Compound & Symmetry & Case & Functional & Remark & Result \\
\hline
ordered Si$_{0.7}$Ge$_{0.3}$Se$_{0.6}$S$_{0.4}$ & P-1 & (112) facet & ML-r²SCAN+rVV10 & - & ionization potential (IP) 5.38 eV \\
Cu$_3$O$_{12}$Pd$_4$ & Im-3 & - & ML-r2SCAN & - & enthalpy of formation -0.51 eV/atom \\
amorphous 56.1SiO$_2$–27.4La$_2$O$_3$–16.6TiO$_2$ (mol%) & - & - & ML-r²SCAN+rVV10 & a learned potential made the glass & energy of formation -3.41 eV/atom \\
Sc4AlN3 & P63/mmc & (0001) surface & ML-r2SCAN & - & surface energy σ 1.88 J m-2 \\
amorphous 31Nb$_2$O$_5$–24Ta$_2$O$_5$–45TiO$_2$ (mol%) & - & - & ML-r²SCAN+rVV10 & a learned potential made the glass & mass density 5.28 g cm⁻³ \\
Nd2OSeF2 & P63/m & neutral F vacancy, F-rich & ML-r2SCAN & - & ΔE$_f$ 6.86 eV \\
tetragonal Si$_3$Ge (210) [diamond structure (310)]/hexagonal AlN (11-20) interface & - & - & ML-r²SCAN+rVV10 with HSE06 band edges & - & valence-band edge of Si$_3$Ge above that of AlN 3.05 eV \\
Nb$_2$PdSc & P4/nmm & - & ML-r2SCAN & - & enthalpy of formation -0.32 eV/atom \\
amorphous S$_{38}$Te$_{58}$As$_4$ & - & - & ML-r²SCAN+rVV10 & a learned potential made the glass & energy of formation 0.12 eV/atom \\
CaSTeZn & R3m & sulfur interstitial & ML-r²SCAN with HSE06 band edges & further charges may be stable & E(+/0) - E$_{VBM}$ 0.18 eV \\
AsH$_{22}$LaP$_7$Si$_7$ & P2$_1$/c & - & ML-r2SCAN & - & valence-band hole effective mass 3.20 mₑ \\
Mg2AgBi5 & Fmm2 & - & ML-r2SCAN & - & shear modulus G 8.3 GPa \\
Hf$_2$Mn$_3$N$_3$Sc$_4$ & I-4m2 & - & ML-r2SCAN & - & enthalpy of formation -1.08 eV/atom \\
ClI$_2$La & I4/m & (001) facet, from the bulk band edges & ML-HSE06 & - & ionization potential (IP) 7.15 eV \\
F$_6$MnSr & R-3 & fluorine interstitial & ML-HSE06 & further charges may be stable & E(+/0) - E$_{VBM}$ 1.02 eV \\
1L MoTe$_2$/Td-WTe$_2$ interface & - & - & ML-r²SCAN+rVV10 with HSE06 band edges & this method failed a lab check & electron Schottky barrier 0.97 eV \\
ordered CaTi$_{0.5}$Zr$_{0.5}$O$_3$ & R3 & - & ML-r2SCAN & - & static k value 29.7 \\
Nb$_4$N$_5$ on AlGaAs$_2$ (001) & - & - & ML-r²SCAN with HSE06 band edges & this method failed a lab check & electron Schottky barrier 1.10 eV \\
R-3m Ti5Al2C3(0001) on Fm-3m RbH(100), fit 2 & - & - & ML-r²SCAN+rVV10 & this method failed a lab check & work per unit area to separate the interface into two free surfaces 1.08 J m-2 \\
AgBO$_2$ & Cc & osmium substituting for boron & ML-r²SCAN with HSE06 band edges & further charges may be stable & E(+/0) - E$_{VBM}$ 0.75 eV \\
amorphous Si67Ge23Zr10 oxide & - & - & ML-r²SCAN+rVV10 & a learned potential made the glass & modulus of elasticity 61 GPa \\
As$_8$Be$_2$Ca$_3$Ge$_3$ & P-1 & (-211) facet & ML-r2SCAN & - & surface energy σ 0.64 J m-2 \\
amorphous Sn$_{12}$Ge$_2$Se$_{52}$Te$_{34}$ & - & - & ML-r²SCAN with HSE06's shift & a learned potential made the glass; this method failed a lab check & predicted optical band gap E$_g$ from the Tauc plot 0.87 eV \\
ordered Sn$_{0.25}$Ge$_{0.5}$Si$_{0.25}$ & I-42d & interstitial arsenic & an ML model of the study of a defect (r²SCAN, against HSE06's band edges) & further charges may be stable & ΔE$_f$ of the defect at midgap under optimal growth conditions for its formation 3.33 eV \\